Estimated by a model fitted to DFT

Crystal & Space group & Case & Functional & Remark & Result \\
\hline
antiferrodistortive strontium titanate & - & Zr_Ti–La_Ti pair & surrogate HSE06 & shallow levels aren't counted & (+1/0) level relative to the valence band maximum 0.6 eV \\
θ-alumina & - & Cu_i–Ga_Al pair & ML-HSE06 & - & binding energy Eb (energy cost of separating the pair) for Ga_Al⁰ + Cu_i⁺² -> (Ga_Al-Cu_i)⁺² 0 eV \\
2H-MoS2 & P63/mmc & Nb on Mo's site next to interstitial N & ML-predicted HSE06 & - & binding energy Eb (energy cost of separating the pair) for n-type limit, EF = Ec -0.33 eV \\
HfO2 & Pca21 & I migration by the vacancy mechanism, polar orthorhombic, on O's site, paired with a vacancy of O, charge -1 & surrogate HSE06 & - & migration barrier 3.41 eV \\
HfZrO4 & Pc & Zn on Hf's site next to interstitial Co, an ordered alloy & surrogate HSE06 & - & binding energy Eb (energy cost of separating the pair) for Zn_Hf⁻² + Co_i⁺¹ -> (Zn_Hf-Co_i)⁻¹ 1.04 eV \\
zinc-blende CdTe & F-43m & I on Te's site next to Na on Cd's site & ML-predicted HSE06 & - & binding energy Eb (energy cost of separating the pair) for n-type limit, EF = Ec 0.62 eV \\
2H-WS2 & P63/mmc & Ca on W's site next to interstitial H & ML-HSE06 & shallow levels aren't counted & (0/-1) level's depth below the conduction band minimum 1.32 eV \\
wurtzite aluminum nitride & - & Se_N–Be_Al pair & ML-estimated HSE06 & shallow levels aren't counted & (+3/+2) level's depth below the conduction band minimum 5.2 eV \\
ZnSe & F-43m & Ge migration by the vacancy mechanism, zinc-blende, on Zn's site, paired with a vacancy of Zn, charge 0 & estimated r2SCAN & - & migration barrier 1.76 eV \\
CaF2 (calcium fluoride) & Fm-3m, cubic & Cl_i–C_F pair & estimated HSE06 & shallow levels aren't counted & (0/-1) level relative to the valence band maximum 5.84 eV \\
monoclinic ZrO2 & P21/c & In on Zr's site next to interstitial C & ML-predicted HSE06 & - & binding energy Eb (energy cost of separating the pair) for neutral defects 3.12 eV \\
cubic indium phosphide & F-43m, cubic & As_In–Al_In pair & ML-estimated HSE06 & shallow levels aren't counted & (+2/+1) level relative to the valence band maximum 0.58 eV \\
β-silicon nitride & P63/m, hexagonal & O_i–Mn_i pair & surrogate HSE06 & - & binding energy Eb (energy cost of separating the pair) for Mn_i⁺¹ + O_i⁻² -> (Mn_i-O_i)⁻¹ 2.27 eV \\
rutile titanium dioxide & P42/mnm, tetragonal & Ta_i migration, triply positive & ML-r2SCAN & - & migration barrier 1.67 eV \\
4H-silicon carbide & P63mc, hexagonal & Se_C–Al_Si pair & ML-predicted HSE06 & shallow levels aren't counted & (+1/0) level relative to the valence band maximum 2.94 eV \\
sinoite (disilicon dinitride oxide) & - & Cl_i–Fe_Si pair & surrogate HSE06 & shallow levels aren't counted & (-2/-3) level relative to the valence band maximum 5.03 eV \\
h-boron nitride & P63/mmc, hexagonal & Y_B–Hf_B pair & ML-HSE06 & shallow levels aren't counted & (+2/+1) level relative to the valence band maximum 0.43 eV \\
cuprite cuprous oxide & Pn-3m, cubic & Ag_i migration, singly positive & estimated r2SCAN & - & migration barrier 0.29 eV \\
rhombohedral lanthanum aluminate & R-3c, rhombohedral & Sr_La–P_Al pair & estimated HSE06 & - & binding energy Eb (energy cost of separating the pair) for P_Al⁺² + Sr_La⁻¹ -> (P_Al-Sr_La)⁺¹ 0.36 eV \\
zincblende gallium antimonide & F-43m, cubic & Li_i–V_Ga pair & ML-HSE06 & shallow levels aren't counted & (0/-2) level relative to the valence band maximum 0.03 eV \\
rhombohedral lithium tantalate & R3c, rhombohedral & Au_i migration, doubly positive & ML-predicted HSE06 & - & migration barrier 1.48 eV \\
α-quartz silica & - & V_Si–Lu_Si pair & ML-estimated HSE06 & - & binding energy Eb (energy cost of separating the pair) for neutral defects 3.47 eV \\
germanium-I & - & N_i–F_i pair & ML-HSE06 & - & binding energy Eb (energy cost of separating the pair) for neutral defects 1.59 eV \\
diamond-cubic silicon & Fd-3m, cubic & diffusion of the Cr_Si-V_Si complex, singly negative & ML-r2SCAN & - & migration barrier 1.48 eV \\
orthorhombic yttrium fluoride & Pnma, orthorhombic & Zr_i migration, net charge +4 & ML-predicted r2SCAN & - & migration barrier 2.24 eV \\
ZB gallium arsenide & - & Be_i–S_As pair & surrogate HSE06 & shallow levels aren't counted & (+3/+1) level relative to the valence band maximum 0.4 eV \\
wurtzite beryllium oxide & P63mc, hexagonal & Fe_i migration, singly positive & ML-estimated r2SCAN & - & migration barrier 1 eV \\
diamond (carbon) & - & N_i–Al_C pair & ML-predicted HSE06 & - & binding energy Eb (energy cost of separating the pair) for Al_C⁻¹ + N_i⁺¹ -> (Al_C-N_i)⁰ 2.55 eV \\
rutile tin dioxide & P42/mnm, tetragonal & diffusion of the Ge_Sn-V_Sn complex, net charge -4 & ML-r2SCAN & - & migration barrier 2.58 eV \\
hexagonal gallium nitride & - & Cr_i–C_Ga pair & ML-estimated HSE06 & - & binding energy Eb (energy cost of separating the pair) for p-type limit, EF = Ev 0.19 eV \\
bixbyite indium oxide & Ia-3, cubic & diffusion of the P_In-V_In complex, singly negative & ML-r2SCAN & - & migration barrier 2.77 eV \\
MgO & Fm-3m & Cl on O's site next to a vacancy of Mg & ML-HSE06 & - & binding energy Eb (energy cost of separating the pair) for Cl_O⁺¹ + V_Mg⁻¹ -> (Cl_O-V_Mg)⁰ 1.86 eV \\